Values estimated by a neural network for materials that may not exist:

Formula  Symmetry  Theory  Interband ε2 at 1.5 eV
Y6AlSiB16  P6/mmm  ML-r2SCAN  13.0
InGa2Fe2Ge2  P3m1  ML-r2SCAN  27.7
Bi2SbTe5  P4/mmm  ML-r²SCAN+rVV10  38.9
La2CoIrP2O2  P-4m2  ML-r2SCAN  5.17